We used a machine-learned model to estimate what the named method would give for every value below; these are not calculations or measurements. Some random noise has been added.

When a film of Pb(111) on B-terminated TaB2(0001) with 1.1e15 B atoms per square centimetre at the interface (remark: this method has passed no lab check, and failed one on pairs that react) is treated with ML-r²SCAN+rVV10, the impurity-modified work of separation is 0.8 J/m^2.
Method: ML-r2SCAN; property: solute segregation energy (energy with the dopant at its preferred interface site less that with it in the semiconductor); structure: a substitutional Sn atom at the interface of a-ZrO1.71N0.19 on SiGe3(001) (remark: an idealized interface; a learned potential made the glass); value: 0.3 eV.
The predicted binding energy (positive if they attract) (between neutral defects) for Cd incorporated on the Sc sublattice complexed with the Pt interstitial (Cd_Sc–Pt_i) in C-type scandium sesquioxide, using ML-HSE06, is 5.28 eV.
For reference, the ML-HSE06 trapping energy (energy released when the neutral cluster binds one more neutral interstitial) for an interstitial H atom trapped by the Te3V complex in diamond-cubic Ge (Fd-3m, cubic) is about 1.9 eV.
The ML-r²SCAN+rVV10 data give the relaxed separation work (lower of the values for leaving the impurity on the film or on the substrate) for the TiN(001)/MgTiO3(10-14) stack with 8.0e14 atoms/cm² of C between the layers (remark: this method failed a lab check: a work of adhesion's change between two substrates) as 1.1 J/m^2.
If ML-r2SCAN is used for a film of Rh(001) on β-silicon nitride-type Si3N4(0001) with H at 13.0 atoms per nm² at the interface (remark: not checked against measurements), the resulting relaxed interfacial work of separation is 0.97 J/m^2.
For a nearest-neighbor Cu_{i}–Fe_{Ge} pair in diamond-cubic germanium (#227), ML-HSE06 gives the binding energy (isolated defects minus complex) for neutral pair from neutral constituents as 1.4 eV.
Property: Eb for neutral defects (energy cost of separating the pair); system: the (N_O–Nb_i) defect complex in theta-aluminum(III) oxide; ML-HSE06 value: about 5.7 eV.
With ML-HSE06, the binding energy (positive if they attract) (between neutral defects) for substitutional Re paired with substitutional Re in α-Ge is 1.8 eV.
Here the segregation energy (negative when the best interface site is more stable than a site inside the semiconductor) for a single In atom replacing Si at the plane of contact between a-Ta0.7La0.3O2.2 and Si(001) (remark: an idealized interface; a learned potential made the glass) is given by ML-r2SCAN as about 0.3 eV.
The ML-HSE06 result for the trap binding energy (last interstitial only, all species neutral, positive if trapped) of the dopant-decorated vacancy Al3V in Si with an extra Ag atom between lattice sites attached is 3.4 eV.
The ML-HSE06 data give the binding energy (positive if they attract) (between neutral defects) for the C_Ge–Au_Ge complex in Ge as 0.04 eV.
Going by ML-HSE06, the binding energy Eb (neutral pair from neutral constituents, energy released on pairing) for vanadium on Ge's site next to interstitial N in zinc-blende SiGe (F-43m, an ordered alloy) should be about 2.60 eV.
In ML-r2SCAN, the segregation energy (dopant energy at the best interface site minus that inside the semiconductor) associated with Mg on the Ge sublattice at the interface between Bi and Ge(001) (remark: an idealized interface) is -1.0 eV.
For a vacant site bordered by one Ge and two Te in substitutional positions in diamond cubic Si (Fd-3m), the full dissociation energy (cost of separating the cluster into a vacancy and individual dopants, all neutral) expected from ML-HSE06 is 6.16 eV.
If ML-HSE06 is used for the F_O–As_O complex in cubic yttrium oxide (#206), the resulting association energy for neutral defects (isolated defects minus complex) is 3.1 eV.
